Rough figures, taken from calculations and perturbed at random

{"compound": "zinc-blende ZnTe", "system": "H interstitial next to an extra, interstitial H atom", "method": "approximate HSE06", "E_B (neutral) [eV]": 3.7}
{"compound": "bulk 2H-MoS2", "system": "Ta_Mo-V_S complex", "method": "approximate HSE06", "E_B (neutral) [eV]": -0.24}
{"compound": "α-Al2O3", "system": "N_O-V_O pair", "method": "approximate HSE06", "binding energy associated with N_O(+1) + v_O(+2) → N_O–v_O(+3) [eV]": 0.36}
{"compound": "crystalline InGaZnO4, with Ga and Zn ordered in rows", "system": "Li substituting for Zn immediately neighbouring Al occupying one Ga site", "method": "approximate HSE06", "pair binding energy (Al_Ga(0) + Li_Zn(+1) → Al_Ga–Li_Zn(+1)) [eV]": 0.02}